These calculated values have been blurred a little, so none is exact

[approximate HSE06 hybrid DFT] hafnium oxide [Pca2₁], Ta_Hf-Si_Hf pair: trap depth Ec − Et (-/2-) = 0.14 eV
[approximate HSE06 hybrid DFT] monoclinic zirconia, Y_Zr-Ti_Zr pair (remark: the host may rearrange around Ti_Zr–Y_Zr(+1)): trap depth Ec − Et (+/0) = 4.82 eV
[approximate HSE06 hybrid DFT] corundum (alumina), Oᵢ-Ga_Al pair: trap depth Ec − Et (0/2-) = 4.26 eV
[approximate HSE06 hybrid DFT] ordered Hf₀.₅Zr₀.₅O₂ [Pc], Sr_Hf-C_O pair, chemically ordered alloy: trap depth Ec − Et (3-/4-) = 2.09 eV
[approximate HSE06 hybrid DFT] rocksalt magnesium oxide, Li_Mg-Li_Mg pair: trap depth Ec − Et (-/2-) = 5.26 eV
[approximate HSE06 hybrid DFT] HfSiO4 [I41/amd], P on Si's site next to Ti on Hf's site: trap depth Ec − Et (+/0) = 3.86 eV
[approximate HSE06 hybrid DFT] diamond cubic silicon, Cuᵢ-Zn_Si pair: trap depth Ec − Et (0/-) = 0.96 eV
[approximate HSE06 hybrid DFT] cubic scandium oxide [Ia3̄], V_O-F_O pair: trap depth Ec − Et (+/0) = 1.27 eV
[approximate HSE06 hybrid DFT] alpha-quartz SiO2 [P3221], Mg on Si's site next to Sn on Si's site: trap depth Ec − Et (-/2-) = 4.01 eV
[approximate HSE06 hybrid DFT] cubic gallium arsenide, In_Ga-Cu_Ga pair: trap depth Ec − Et (-/2-) = 0.7 eV
[approximate HSE06 hybrid DFT] InGaZnO4 [P2/m], N on O's site next to a vacancy of In, an ordered alloy (remark: N_O–v_In(+2) may not be converged): trap depth Ec − Et (2+/+) = 1.06 eV
[approximate HSE06 hybrid DFT] wurtzite GaN [P63mc], P on N's site next to a vacancy of Ga (remark: P_N–v_Ga(0) can rearrange into a lower defect; P_N–v_Ga can rearrange into a lower defect): trap depth Ec − Et (0/-) = 2.24 eV
[approximate HSE06 hybrid DFT] sphalerite-type cadmium telluride, V_Te-V_Cd pair: trap depth Ec − Et (2+/0) = 1.48 eV